Predictions of a model fitted to DFT (not simulated directly):

| Compound | Symmetry | Case | Functional | Remark | Result |
|---|---|---|---|---|---|
| K3BiAs2OF14 | Cmcm | at 300 K | ML-r2SCAN | - | lattice contribution to thermal conductivity in the isotopically pure limit 0.53 W m⁻¹ K⁻¹ |
| Rb₂LiBiO₃ | No. 11 | - | ML-r2SCAN | - | isotopically pure average lattice thermal conductivity at room temperature (r2SCAN, BTE) 1.12 W m⁻¹ K⁻¹ |
| La4In3Sn | Pmm2 | - | ML-r2SCAN | - | G 27.3 GPa |
| Re₄Ge₇ | No. 139 | - | ML-r2SCAN | without LO-TO splitting | highest Γ-point phonon frequency 306 cm^-1 |